# Machine-learning estimates for possibly hypothetical materials (not calculations)

| Formula | Space group | System | Theory | Conduction band minimum below the vacuum level [eV] |
|---|---|---|---|---|
| yttrium monophosphide | #225 | (100) face, from the bulk band edges | ML-DFT-r2SCAN | 4.11 |
| ZnCoRhO4 | #74 | (110) face, from the bulk band edges | ML-DFT-r2SCAN | 3.92 |
| BaTa2O6 | Pnma | (010) surface, from the bulk band edges | ML-DFT-r2SCAN | 2.41 |
| SrLiCr2BO8 | Cmcm | (010) surface, from the bulk band edges | ML-DFT-HSE06 | 3.41 |
| Zn2Sn2AsP3 | C2 | (20-1) surface, from the bulk band edges | ML-DFT-r2SCAN | 4.07 |
| K2MgSn2S6 | #12 | (010) face, from the bulk band edges | ML-r²SCAN+rVV10 | 3.77 |
| CuOCN | #160 | (11-20) face, from the bulk band edges | ML-DFT-r2SCAN | 2.53 |
| ilmenite-type SnCaO3 | - | (10-14) face, from the bulk band edges | ML-r²SCAN+rVV10 | 3.27 |